Ba4PdP [P2/m] by ML-r²SCAN+rVV10 -> cohesive energy 3.50 eV/atom